orthorhombic Sr4GaCuRh6 [Pmm2] | ML-r2SCAN meta-GGA | formation energy: -0.36 eV/atom